NiPdZn4 in C2/m | ML-r2SCAN meta-GGA | resistivity times mean free path along worst axis: 11.7 ×10⁻¹⁶ Ω m²
CaAg₂AuIn in Cm | ML-r2SCAN meta-GGA | resistivity times mean free path along worst axis: 17.3 ×10⁻¹⁶ Ω m²